Estimated by a model fitted to DFT

* monoclinic HfO2, nearest-neighbor pair of substitutional In on the Hf sublattice and a Be_Hf substitution: estimated HSE06 (remark: shallow levels aren't counted) location of ε(0/-1) above the valence band edge 1 eV